Machine-learning estimates, not calculations

Crystal  Symmetry  Case  Functional  Result
TiO2  I41/amd  interstitial Zn diffusion, anatase, charge 0  surrogate r2SCAN  migration barrier 0.82 eV
3C-SiC  -  Re_C–V_C complex, q = -2  ML-r2SCAN  long-range migration barrier 4.04 eV
InP (indium(III) phosphide)  -  interstitial vanadium diffusion, q=+3  ML-predicted HSE06  migration barrier 1.46 eV
Y3Al5O12  Ia-3d  Ta atom at an interstitial site in the +3 charge state, garnet  ML-r2SCAN  migration energy 1.35 eV
Ge  Fd-3m  Hf migration by the vacancy mechanism, diamond-cubic, on Ge's site, paired with a vacancy of Ge, charge +1  ML-HSE06  long-range migration barrier 1.81 eV
zinc-blende ZnSe  -  -2 state of S(Se) diffusing via V(Se)  ML-r2SCAN  activation energy for migration 2.5 eV
bulk 2H-WSe2  -  B on interstitial sites carrying total charge +1  ML-predicted HSE06  kinetic barrier to long-range diffusion 1.23 eV
SiO2  P3221  migration of interstitial aluminum, α-quartz, charge 0  ML-estimated r2SCAN  migration barrier 1.09 eV
MgO  -  +3 state of Au in interstitial configuration, rock-salt  ML-predicted r2SCAN  diffusion barrier 1.57 eV
Al2O3  R-3c  Na substituting Al and migrating via a Al vacancy [-5], corundum  ML-estimated r2SCAN  rate-limiting migration barrier 2.51 eV
Si  Fd-3m  Cr migration by the vacancy mechanism, diamond-cubic, on Si's site, paired with a vacancy of Si, charge +1  ML-estimated r2SCAN  energy barrier for diffusion (excluding formation) 1.5 eV
zinc-blende CdTe  -  +2 state of the interstitial Ru atom  ML-estimated HSE06  rate-limiting migration barrier 1.01 eV